crystal  space group  theory  result
sodium tellurate dihydrate  C2/m, no. 12  ML-r²SCAN+rVV10  hole effective mass 12 m0
Pt31RhS32  Immm  ML-DFT-r2SCAN  hole effective mass 1.4 m0
bromine pentafluoride  Cmc21, no. 36  ML-r²SCAN+rVV10  hole effective mass 4 m0
SeTe7Zn8  P-42m, no. 111  ML-HSE06 with spin-orbit coupling where it matters, averaged at 300 K, over all directions  HSE06 mean hole effective mass m_h* 0.5 m0
H2Li3Na3O12V4  Cm, no. 8  ML-DFT-r2SCAN  hole effective mass 12 m0
Cl5RhSn  P63cm, no. 185  ML-DFT-r2SCAN  hole effective mass 4 m0
barium digermanate  Pmmn, no. 59  ML-DFT-r2SCAN  hole effective mass 3.2 m0
F6FrGaMg  Imma, no. 74  ML-DFT-r2SCAN  hole effective mass 9 m0
CaMn2O6Ti  R3, no. 146  ML-r²SCAN+U  hole effective mass 1.1 m0
Au3In6Mg9Se21Y  R3c, no. 161  ML-DFT-r2SCAN  hole effective mass 1.5 m0
NaEr2InBr6  R3m  ML-r²SCAN+rVV10  hole effective mass 2.1 m0
Be3AsO5  I4/mcm  ML-r²SCAN+U  hole effective mass 2.7 m0
CaCrO12P3Ti  R3c, no. 161  ML-r²SCAN+U+rVV10  hole effective mass 5 m0
As4Sb2Se15  P41, no. 76  ML-r²SCAN+rVV10  hole effective mass 3.1 m0
magnesium tellurite  Pnma, no. 62  ML-DFT-r2SCAN  hole effective mass 1.8 m0
CsK3Te2  Pmc21, no. 26  ML-r²SCAN+rVV10  hole effective mass 2.7 m0